Surrogate-model predictions

chalcopyrite CuAlTe2(103) grown on cubic Li2Se(110)
functional: ML-r²SCAN+rVV10
work of interfacial separation: 0.33 J/m2

Pd(111) on zinc blende-type BN(110)
functional: ML-r²SCAN+rVV10
remark: this method failed its lab check
work of separation (WoS): 1.79 J/m2

CuPd(110) on YTaO4(010)
functional: ML-r²SCAN+rVV10
remark: this method failed a lab check: a work of adhesion's change between two substrates
work of separation (WoS): 0.96 J/m2

monoclinic HgCdO2(100) grown on chalcopyrite MgGeP2(110)
functional: ML-r²SCAN+rVV10
work of interfacial separation: 1.39 J/m2

Pnma HfSi(001) on P63mc BeO(10-10)
functional: ML-r²SCAN+rVV10
remark: this method failed a lab check: work of separation
work of interfacial separation: 0.81 J/m2

hexagonal Re(0001) grown on monoclinic Te2O5(100)
functional: ML-r²SCAN+rVV10
remark: this method failed a lab check: work of separation
work of interfacial separation: 3.22 J/m2

fcc Pd(100) grown on tetragonal Mo3B2(100)
functional: ML-r²SCAN+rVV10
work of interfacial separation: 4.68 J/m2

monoclinic As2S3(010) grown on orthorhombic PbZrO3(100)
functional: ML-r²SCAN+rVV10
work of interfacial separation: 0.38 J/m2

cubic NaBr(100) grown on tetragonal ZnGa2Te4(100)
functional: ML-r²SCAN+rVV10
work of interfacial separation: 0.15 J/m2

cubic SrMg(100) grown on rhombohedral RbSmS2(0001)
functional: ML-r²SCAN+rVV10
remark: this method failed a lab check: work of separation
work of interfacial separation: 0.21 J/m2

hexagonal NbSi2(0001) grown on L12 CuAu3(111)
functional: ML-r²SCAN+rVV10
work of interfacial separation: 2.95 J/m2

hexagonal LiPd(0001) grown on D022 NbGa3(001)
functional: ML-r²SCAN+rVV10
work of interfacial separation: 2.98 J/m2